| Crystal | Space group | System | Theory | Result |
|---|---|---|---|---|
| Sr3YIrO6 | R-3c, #167 | evaluated at temperature T = 300 K | ML-DFT-r2SCAN | lattice thermal conductivity without isotope scattering 5.6 W/m-K |
| ScAlTe3 | Cmc21 | - | ML-r2SCAN+rVV10 | isotope-pure κph at room temperature, averaged over directions (BTE, r2SCAN) 4.3 W/m-K |
| Mo2Se3S4 | P3m1, #156 | temperature: 300 | ML-r2SCAN+rVV10 | isotope-pure κph at room temperature, averaged over directions (BTE, r2SCAN) 33 W/m-K |
| SrThSeO6 | P312, #149 | evaluated at temperature T = 300 K | ML-DFT-r2SCAN | lattice thermal conductivity without isotope scattering 4.6 W/m-K |